Machine-learning estimates, not calculations

{"compound": "monoclinic HfO2 (hafnia)", "space_group": "P2_1/c", "system": "Ru_i migration, monoclinic, +4 charge state", "method": "ML-estimated r2SCAN", "migration barrier [eV]": 3.24}
{"compound": "GaSb", "space_group": "F-43m", "system": "Co migration by the interstitial mechanism, zinc-blende, charge +2", "method": "ML-predicted r2SCAN", "migration barrier [eV]": 0.45}
{"compound": "cubic NiSi2 (nickel disilicide)", "space_group": "Fm-3m", "system": "vacancy-assisted diffusion of substitutional aluminum on silicon sites, fluorite-type", "method": "ML-r2SCAN", "migration barrier [eV]": 1.74}
{"compound": "cubic CdTe (cadmium telluride)", "space_group": "F-43m", "system": "Ge_i migration, zinc-blende, +2 charge state", "method": "ML-r2SCAN", "migration barrier [eV]": 0.77}
{"compound": "orthorhombic Si2N2O (disilicon dinitride oxide)", "space_group": "Cmc2_1", "system": "vacancy-assisted diffusion of substitutional chlorine on nitrogen sites, orthorhombic, -1 charge state", "method": "ML-estimated r2SCAN", "migration barrier [eV]": 4.69}
{"compound": "Si", "space_group": "Fd-3m", "system": "Cd migration by the vacancy mechanism, diamond-cubic, on Si's site, paired with a vacancy of Si, charge -2", "method": "ML-predicted HSE06", "migration barrier [eV]": 1.83}
{"compound": "hexagonal AlN (aluminum nitride)", "space_group": "P6_3mc", "system": "Co_i migration, wurtzite, +3 charge state", "method": "ML-predicted r2SCAN", "migration barrier [eV]": 2.86}
{"compound": "cubic ZrN (zirconium nitride)", "space_group": "Fm-3m", "system": "vacancy-assisted diffusion of substitutional vanadium on zirconium sites, rock-salt", "method": "surrogate r2SCAN", "migration barrier [eV]": 3.77}
{"compound": "tetragonal ZrO2 (zirconium dioxide)", "space_group": "P4_2/nmc", "system": "vacancy-assisted diffusion of substitutional aluminum on zirconium sites, tetragonal, -5 charge state", "method": "ML-predicted r2SCAN", "migration barrier [eV]": 2.63}
{"compound": "WSe2", "space_group": "P63/mmc", "system": "Au migration by the interstitial mechanism, bulk 2H, charge -1", "method": "estimated HSE06", "migration barrier [eV]": 1.29}
{"compound": "cubic ZnTe (zinc telluride)", "space_group": "F-43m", "system": "As_i migration, zinc-blende, +1 charge state", "method": "ML-r2SCAN", "migration barrier [eV]": 0.45}
{"compound": "cubic Sc2O3 (scandia)", "space_group": "Ia-3", "system": "vacancy-assisted diffusion of substitutional sodium on scandium sites, bixbyite, -5 charge state", "method": "ML-estimated HSE06", "migration barrier [eV]": 2.32}
{"compound": "hexagonal ZnO (zinc oxide)", "space_group": "P6_3mc", "system": "Ar_i migration, wurtzite, neutral", "method": "ML-estimated r2SCAN", "migration barrier [eV]": 0.75}
{"compound": "tetragonal GeO2 (germania)", "space_group": "P4_2/mnm", "system": "C_i migration, rutile, -2 charge state", "method": "ML-r2SCAN", "migration barrier [eV]": 1.71}
{"compound": "hexagonal WS2 (tungsten disulfide)", "space_group": "P6_3/mmc", "system": "Pd_i migration, bulk 2H, +2 charge state", "method": "estimated r2SCAN", "migration barrier [eV]": 1.04}
{"compound": "hexagonal SiC (silicon carbide)", "space_group": "P6_3mc", "system": "interstitial vanadium diffusion, 4H, -1 charge state", "method": "ML-predicted r2SCAN", "migration barrier [eV]": 2.78}
{"compound": "monoclinic HfZrO4 (HZO)", "space_group": "Pc", "system": "Fe_i migration, ordered ferroelectric, neutral", "method": "ML-estimated HSE06", "migration barrier [eV]": 1.5}
{"compound": "cubic Y2O3 (yttria)", "space_group": "Ia-3", "system": "Ni_i migration, bixbyite, +1 charge state", "method": "estimated r2SCAN", "migration barrier [eV]": 0.84}
{"compound": "tetragonal InGaAs2", "space_group": "P-4m2", "system": "Pd_i migration, ordered zinc-blende, +2 charge state", "method": "ML-predicted r2SCAN", "migration barrier [eV]": 0.49}
{"compound": "cubic GaAs (gallium arsenide)", "space_group": "F-43m", "system": "S_i migration, zinc-blende, +1 charge state", "method": "surrogate r2SCAN", "migration barrier [eV]": 1.04}
{"compound": "hexagonal TaN (tantalum nitride)", "space_group": "P-6m2", "system": "vacancy-assisted diffusion of substitutional ruthenium on nitrogen sites, WC-type", "method": "ML-predicted r2SCAN", "migration barrier [eV]": 4.88}
{"compound": "rhombohedral LaAlO3 (LAO)", "space_group": "R-3c", "system": "Cr_i migration, rhombohedral, +3 charge state", "method": "estimated r2SCAN", "migration barrier [eV]": 2.1}
{"compound": "cubic GaP (gallium phosphide)", "space_group": "F-43m", "system": "vacancy-assisted diffusion of substitutional zirconium on gallium sites, zinc-blende, -2 charge state", "method": "estimated HSE06", "migration barrier [eV]": 2.19}
{"compound": "cubic ZnS (zinc sulphide)", "space_group": "F-43m", "system": "vacancy-assisted diffusion of substitutional fluorine on sulfur sites, zinc-blende, +1 charge state", "method": "ML-HSE06", "migration barrier [eV]": 2.68}